Estimates for ideal, clean interfaces

Calculations on tetragonal Ta2B (001) on a hexagonal Sr (10-11) substrate with estimated r2SCAN+rVV10 yield a work of separation of 2.13 J/m^2.
Calculations on cubic RhSi (100) on a cubic Si (111) substrate with estimated r2SCAN+rVV10 (remark: this method failed a lab check: work of separation) yield a work of separation of 2.59 J/m^2.
With estimated r2SCAN+rVV10, we obtain for Cmm2 V2MoO8(010) on R-3m SrCN2(11-20) a work of separation of 0.91 J/m^2.
With estimated r2SCAN+rVV10, we obtain for cubic GaAs (111)B on a monoclinic PbTi3O7 (001) substrate a work of separation of 1.11 J/m^2.
With estimated r2SCAN+rVV10, we obtain for Fm-3m Fe3Al(100) on F-43m TiNiSn(100) (remark: this method failed a lab check: work of separation) a work of separation of 3.43 J/m^2.
With estimated r2SCAN+rVV10, we obtain for tetragonal Nb4N5 (100) on an α-MoB (001) substrate a work of separation of 2.72 J/m^2.
With estimated r2SCAN+rVV10, we obtain for cubic ScAs (100) on an orthorhombic MgGeN2 (100) substrate (remark: this method failed a lab check: work of separation) a work of separation of 1.38 J/m^2.
With estimated r2SCAN+rVV10, we obtain for P63/mmc V2AlC(10-10) on Fm-3m PbSe(100) (remark: this method failed a lab check: work of separation) a work of separation of 1.03 J/m^2.
Calculations on cubic RbI (110) on a ferroelectric orthorhombic ZrO2 (110) substrate with estimated r2SCAN+rVV10 yield a work of separation of 0.68 J/m^2.
With estimated r2SCAN+rVV10, we obtain for monoclinic ZnWO4 (110) on an A-type Nd2O3 (0001) substrate a work of separation of 1.55 J/m^2.
Calculations on monoclinic SrNb2O6 (011) on a rhombohedral Sb2Te3 (0001) substrate with estimated r2SCAN+rVV10 yield a work of separation of 0.3 J/m^2.
With estimated r2SCAN+rVV10, we obtain for Mo-terminated MoB2 (0001) with a Ga (010) overlayer (remark: this method has passed no lab check, and failed one on pairs that react) a work of separation of 3.82 J/m^2.